Surrogate-model predictions

We ran ML-hybrid DFT (HSE06) on a F–N defect pair (F_i–N_i) in wurtzite gallium nitride and found that its binding energy Eb ((F_i–N_i)^{×} from F_i′ + N_i^{•}, positive = bound) is 1.08 eV.

We ran ML-predicted hybrid DFT (HSE06) on an Y–vacancy defect pair (YHf–VHf) in monoclinic hafnium oxide and found that its binding energy Eb (Fermi level at the host's own trapped hole's level, positive = bound) is 0.16 eV.

We ran surrogate hybrid DFT (HSE06) on a Li–O defect pair (Li_Ga–O_i) in beta-gallium oxide [C2/m] and found that its binding energy Eb ((Li_Ga–O_i)′′ from Li_Ga′′ + O_i^{×}, positive = bound) is 0.6 eV.

We ran estimated hybrid DFT (HSE06) on Be on C's site next to F on C's site in 4H-SiC [P63mc] and found that its binding energy Eb ((Be_C–F_C)^{•} from Be_C′ + F_C^{••}, positive = bound) is 3.04 eV.